These calculated values have been blurred a little, so none is exact.

Going by approximate HSE, the migration barrier (along [0 0 1]) for P_{i} migration in rutile GeO2 (+5 charge state) (remark: r2SCAN's barrier changed by +0.40 eV from the smaller supercell to the larger, so it may not be converged in the cell's size) should be 1.5 eV.
Based on approximate HSE, the metastable transition level below conduction band (+2/+1) for the F_{O}-N_{O} complex in baddeleyite (ZrO2) is estimated at about 3.17 eV.
[approximate HSE] The binding energy (positive if they attract) (Fermi level at mid-gap) for the As_{Si}-C_{i} complex in Si-I is 0.21 eV.
The short answer is that the approximate HSE06 with spin–orbit coupling hole barrier from the first layer into the second for the Al0.5625Ga0.4375As0.625P0.0625Sb0.3125/Hg0.125Mg0.875S0.125Se0.875 heterojunction on Hg0.4375Cd0.5625S(110) is about 1.63 eV.
For a system consisting of In0.25Ga0.75P/In0.1875Ga0.8125As on GaAs(001), the approximate HSE06 with spin–orbit coupling hole barrier from the first layer into the second is -0.46 eV.
[approximate HSE] The binding energy (positive if they attract) (between neutral defects) for the W_{In}-V_{In} complex in InGaZnO4 (#10, compositionally ordered alloy) (remark: the host may rearrange around v_In(0)) is 6.9 eV.
Approximate r2SCAN (Ansatz, on VASP's structure, k points: 4) segregation energy from the bulk for the As impurity occupying Si site 3 in the amorphous Y0.33Si0.67 contact film on Si (sample 4, neighbouring atoms: 3 Y and 3 Si): about -1.3 eV.
The segregation energy (from the interior of In0.25Ga0.75As) for In0.25Ga0.75As on (001) GaAs with Sb substitution for As at the interface (sheet concentration of 1.56×10¹⁴ atoms/cm²), according to approximate HSE, is about 0.0 eV.
Note that the approximate r²SCAN lowest energy found relative to the nearest pair (charge +3, 3.73 Å apart) for B on Ga's site next to a vacancy of N in wurtzite GaN (P63mc) is about 1.5 eV.
The approximate HSE value of the binding energy (positive if they attract) (between neutral defects) for the Cu_{Zn}-V_{O} complex in wurtzite ZnO is about 0.54 eV.
The approximate r2SCAN+rVV10 with HSE06 band edges result for the valence offset (film less substrate) of the SrBi2O4(100)/RbNdS2(10-14) interface (remark: 4f levels left out) is about -0.24 eV.
Approximate HSE predicts the transition level above valence band (+2/+1) for F on O's site next to La on Hf's site in monoclinic HfO2 (P21/c) (remark: the host may rearrange around F_O–La_Hf(+2)) to be 0.44 eV.
If you need the electron barrier from the first layer into the second for the Ga0.375In0.625Sb/InSb0.75As0.25 heterojunction on InAs0.25Sb0.75(110) (remark: a layer has next to no gap), approximate HSE06 with spin–orbit coupling gives -0.3 eV.
Within the approximate r²SCAN approximation, the partition energy (inside Ge less inside Si) for Sn substituting for Ge or Si at the Ge/Si(111) heterointerface (sheet concentration of 1.95×10¹⁴ atoms/cm²) takes the value 0.04 eV.
For C on N's site next to C on N's site in wurtzite AlN (P63mc), the binding energy (positive if they attract) (C_N(-1) + C_N(-1) → C_N–C_N(-2)) expected from approximate HSE is -0.7 eV.
According to approximate HSE, the transition level below conduction band (0/-1) for Mg on Al's site next to Mg on Al's site in θ-Al2O3 (C2/m) equals about 5.53 eV.
Based on approximate HSE, the binding energy (positive if they attract) (between neutral defects) for Ga on Sn's site next to a vacancy of O in α-SnO (P4/nmm) is estimated at about 0.77 eV.
